## inverse perovskite Ti3AlN(111) on a H-phase Ti2AlN(0001) substrate
ML-r²SCAN+rVV10 results
remark: this method failed a lab check
work of separation: 5.48 J/m²

## R-3m PtCoO2(0001) on Fm-3m CeO2(111)
ML-r²SCAN+rVV10 results
remark: this method failed a lab check
work of separation: 3.03 J/m²

## orthorhombic LaRh(010) on a hexagonal NbSe2(0001) substrate
ML-r²SCAN+rVV10 results
remark: this method failed a lab check
work of separation: 1.89 J/m²

## cubic InSb(110) on a cubic BaSnO3(100) substrate
ML-r²SCAN+rVV10 results
remark: this method failed a lab check
work of separation: 0.81 J/m²